Surrogate-model predictions for possibly hypothetical materials (not simulated directly):

Task: estimate the ML-r²SCAN+rVV10 with HSE06 band edges result for a hexagonal Zr₂InN(101̄0) contact to SiO₂(001) (P4₁2₁2) (remark: this method failed a lab check).
Answer: n-type SBH 2.70 eV

Q: What does ML-r²SCAN+rVV10 with HSE06 band edges give for an orthorhombic ScSi(010) contact to hexagonal CaIn₂P₂(101̄0) (remark: this method failed a lab check)?
A: The n-type SBH is 1.22 eV.

Q: What does ML-r²SCAN+rVV10 with HSE06 band edges give for a hexagonal TaB₂(101̄2) contact to rhombohedral GaF₃(011̄2) (remark: this method failed a lab check)?
A: The n-type SBH is 1.19 eV.

Q: What does ML-r²SCAN+rVV10 with HSE06 band edges give for Im-3m Mo(110) on P63mc CdS(0001)A (remark: this method failed a lab check)?
A: The n-type SBH is 0.29 eV.

Q: What does ML-r²SCAN+rVV10 with HSE06 band edges give for a hexagonal Zr₅Al₃C(101̄0) contact to tetragonal PbTiO₃(100) (remark: this method failed a lab check)?
A: The n-type SBH is 0.20 eV.

Q: What does ML-r²SCAN+rVV10 with HSE06 band edges give for Pm-3m LaPd3(111) on Pna21 MgSiN2(120) (remark: this method failed a lab check)?
A: The n-type SBH is 3.28 eV.

Q: What does ML-r²SCAN+rVV10 with HSE06 band edges give for an orthorhombic Cu₃Ge(100) contact to orthorhombic Rb₂Se₃(110) (remark: this method failed a lab check)?
A: The n-type SBH is 0.68 eV.

Task: estimate the ML-r²SCAN+rVV10 with HSE06 band edges result for Fm-3m Al(100) on P-1 HfZrO4(001) [baddeleyite (001)] (remark: this method failed a lab check).
Answer: n-type SBH 0.86 eV